Machine-learning estimates, not calculations

- monoclinic HfO2, first-neighbour pair formed by W substituting for Hf and one C atom in an interstitial position: ML-predicted HSE06 binding energy when E_F lies at the conduction band's bottom 0.37 eV